All values below are estimates from a machine-learned model of what the named method would give, not calculations or measurements. Some random noise has been added.

The short answer is that the estimated r²SCAN segregation energy per dopant atom for a single Mg atom replacing Si at the Si(111) face beneath a layer of YIn (relaxed from COD 1539397) (remark: an idealized interface) is -2.5 eV.
What does estimated HSE06 give for the incremental interstitial binding energy of interstitial vanadium attached to a vacancy with three P on neighbouring lattice sites in diamond-cubic Ge (Fd$\bar{3}$m) (remark: all defects neutral)? about 3.4 eV.
Estimated r²SCAN puts the interfacial work of separation for TiC(110) (rock salt type) coated with NiAl(110), with 13.9 atoms of S per square nanometre at the boundary (remark: not checked against measurements) at about 1.3 J/m2.
Property: pair binding energy (neutral charge states, negative if unbound); system: 1L-MoS2 containing the V_Mo defect and a single Zn atom replacing Mo as nearest neighbours; estimated HSE06 value: 0.3 eV.
The work of separation (relaxed, with the impurity staying on whichever surface gives the lower energy) obtained with estimated r²SCAN for an interface holding 9.3 atoms of Mn per square nanometre between Pb(111) and HfGeO4(112) (scheelite type) (remark: not checked against measurements) is 1.1 J/m2.
For reference, the estimated r²SCAN segregation energy (energy change on moving the dopant from inside the semiconductor to its most stable interface site) for the Zn interstitial at the boundary between Si(100) and a film of CoAl (CsCl type) (remark: an idealized interface) is about -2.6 eV.
Applied to one Al atom in place of a host Ge atom at the Mo3Ge/Ge(111) interface (remark: an idealized interface), estimated r²SCAN gives the dopant segregation energy (best interface site relative to the semiconductor interior, negative if the interface is preferred) as -0.9 eV.
In estimated HSE06, the overall binding energy associated with a vacant site bordered by two Be and one Mg in substitutional positions in diamond cubic Si (Fd-3m) (remark: all defects neutral) is 5.13 eV.
